Output of a DFT surrogate.

compound & space group & case & method & remark & result \\
\hline
CaGa$_{12}$Ge$_4$O$_{27}$(0001) surface & P$\bar{3}$ & from the bulk band edges & ML-HSE06 hybrid DFT & - & ionisation energy 8.07 eV \\
a-Ni–Co–P (74 at.% Ni, 5 at.% Co and 21 at.% P) & - & - & ML-r2SCAN meta-GGA & a learned potential made the glass; the modulus is about 15% above a fully relaxed glass's & elastic modulus 121 GPa \\
non-crystalline Ge–As–Se (31 at.% Ge, 23 at.% As and 46 at.% Se) & - & - & ML-r2SCAN+rVV10 & a learned potential made the glass & density ρ 4.55 g cm⁻³ \\
Y$_2$AgBiO$_6$ & R3 & - & ML-r2SCAN meta-GGA & - & isotropic average of the lattice thermal conductivity tensor at room temperature without isotopic disorder (phonon Boltzmann equation, r2SCAN meta-GGA) 2.60 W/(m K) \\